These calculated values have been blurred a little, so none is exact.

Note that the approximate DFT-r2SCAN segregation energy at the most favorable site for the Ta impurity in Ru at T = 850 K is -0.44 eV.
Checked the approximate DFT-r2SCAN segregation energy at the most favorable site for the Rh impurity in Al at T = 900 K and got -0.97 eV.
Approximate DFT-r2SCAN segregation energy at the most favorable site for Cu in W at 450 K: about -1.43 eV.
Using approximate DFT-r2SCAN, we find that the segregation energy at the most favorable site for the Hg impurity in Au at T = 650 K is about -0.1 eV.
For the segregation energy at the most favorable site of the As impurity in Au at T = 500 K, approximate DFT-r2SCAN yields about -0.61 eV.
Q: What is the approximate DFT-r2SCAN segregation energy at the most favorable site for the Sc impurity in Ti at T = 450 K? A: -0.4 eV.
In the case of the Rh impurity in Ag at T = 900 K, the segregation energy at the most favorable site from approximate DFT-r2SCAN is about 0.23 eV.
Property: segregation energy at the most favorable site; system: the F impurity in Mo at T = 600 K; approximate DFT-r2SCAN value: about -3.11 eV.
With approximate DFT-r2SCAN, the segregation energy at the most favorable site for Cd in hcp Co at 400 K is about -0.5 eV.
Method: approximate DFT-r2SCAN; property: segregation energy at the most favorable site; structure: the Re impurity in Ti at T = 750 K; value: about -0.81 eV.
